Machine-learning estimates for possibly hypothetical materials (not calculations):

We ran ML-r2SCAN+rVV10 with HSE06 band edges on Sn(100) [I4₁/amd] on AlN(0001)A [P6₃mc] (remark: this method failed a lab check) and found that its n-type Schottky barrier height is 2.37 eV.

When Ga₂NaKCl₈ [R3̄] is calculated with ML-r2SCAN+rVV10, the electron effective mass is 0.57 m_e.

We ran ML-r2SCAN+rVV10 on P₂O₅–MgO glass (60 mol% P₂O₅, 40 mol% MgO) (remark: a learned potential made the glass) and found that its elastic modulus (E) is 55 GPa.

When HfO₂–Ta₂O₅–Al₂O₃ glass (88.9 mol% HfO₂, 7.2 mol% Ta₂O₅, 3.9 mol% Al₂O₃) is calculated with ML-r²SCAN (remark: a learned potential made the glass), the static dielectric constant is 18.7.